# Learned estimates of DFT results for possibly hypothetical materials (not first-principles results)

ML-r2SCAN run on RbScSnO4 (rubidium scandium tin oxide) in Pm, monoclinic finished: electron effective mass m* = 0.5 m₀
ML-r2SCAN+rVV10 run on Ba2AsI in R-3m, rhombohedral finished: electron effective mass m* = 0.4 m₀
ML-r2SCAN+rVV10 run on Ca6N2Te3 in R-3c, rhombohedral finished: electron effective mass m* = 1.0 m₀
ML-r2SCAN+rVV10 run on MgInP2Se3S4 in Ibca finished: electron effective mass m* = 1.5 m₀
ML-r2SCAN run on Ca4BiO13P3 in P21/m, monoclinic finished: electron effective mass m* = 1.9 m₀
ML-r2SCAN run on VNp2PO10 in C2/c, monoclinic finished: electron effective mass m* = 8 m₀
ML-r2SCAN+rVV10 run on Ba2Ag2NpS5 (barium silver neptunium sulfide) in P21/c, monoclinic finished: electron effective mass m* = 9 m₀
ML-r2SCAN run on LiC3P2H in Pnma, orthorhombic finished: electron effective mass m* = 0.8 m₀
ML-r2SCAN run on Li3AlF6 (lithium aluminum fluoride) in R3, rhombohedral finished: electron effective mass m* = 0.6 m₀
ML-r2SCAN+U run on K4Rb2Ce3Cr3F24 in P-4m2 finished: electron effective mass m* = 18 m₀
ML-r2SCAN+rVV10 run on C10I16Br6In2P2 in Pm finished: electron effective mass m* = 3 m₀
ML-r2SCAN run on K2Cu2NpS4 in C2/m finished: electron effective mass m* = 6 m₀
ML-r2SCAN run on Cs3Sr2PaO6 (cesium strontium protactinium oxide) in C2/m, monoclinic finished: electron effective mass m* = 1.2 m₀
ML-r2SCAN run on IrLa3O4Cl4 in Pmm2, orthorhombic finished: electron effective mass m* = 1.6 m₀
ML-r2SCAN+rVV10 run on Li3NbS4 (lithium niobium sulfide) in P-43m, cubic finished: electron effective mass m* = 2.0 m₀
ML-r2SCAN+rVV10 run on RbAuI2Cl2 in C2/c finished: electron effective mass m* = 1.2 m₀
ML-r2SCAN run on Ag8Te2SeS in P1 finished: electron effective mass m* = 0.19 m₀
ML-r2SCAN+rVV10 run on ordered RuSe0.5S1.5 in P-6m2, hexagonal finished: electron effective mass m* = 0.4 m₀
ML-r2SCAN run on ZnSr7Ti8O24 in Pm-3m finished: electron effective mass m* = 0.7 m₀
ML-r2SCAN+rVV10 run on CuH16C15N3ClO3 in P-1, triclinic finished: electron effective mass m* = 22 m₀
ML-r2SCAN run on Al4V2O11 (aluminum vanadium oxide) in P321, trigonal finished: electron effective mass m* = 10 m₀
ML-r2SCAN run on Sr7K2Te8S3 in P321, trigonal finished: electron effective mass m* = 0.4 m₀
ML-r2SCAN+rVV10 run on Li8AsCl5 in C2, monoclinic finished: electron effective mass m* = 0.5 m₀
ML-r2SCAN+rVV10 run on Rb2NaRhCl6 in I-4m2 finished: electron effective mass m* = 1.0 m₀
ML-r2SCAN+U run on FrBa2Ni2F9 (francium barium nickel fluoride) in R3m, rhombohedral finished: electron effective mass m* = 13 m₀
ML-r2SCAN+rVV10 run on HoSeF in R3m, rhombohedral finished: electron effective mass m* = 0.7 m₀
ML-HSE06 with spin-orbit coupling where it matters, over all directions run on Sc2CdGeAs4 in I-42m, tetragonal finished: electron effective mass m* = 0.6 m₀
ML-r2SCAN run on SnOS in P4/nmm, tetragonal finished: electron effective mass m* = 0.21 m₀
ML-r2SCAN run on Ba2Y2S5 (barium yttrium sulfide) in P2/m, monoclinic finished: electron effective mass m* = 0.5 m₀
ML-r2SCAN+U run on RaCr2Mo4O14 in P-1, triclinic finished: electron effective mass m* = 9 m₀
ML-r2SCAN+rVV10, without spin-orbit coupling, over all directions run on FrSb2S4 in P-1, triclinic finished: electron effective mass m* = 0.6 m₀
ML-r2SCAN+rVV10 run on Si13H10Cl2O2PdS in P-1 finished: electron effective mass m* = 1.8 m₀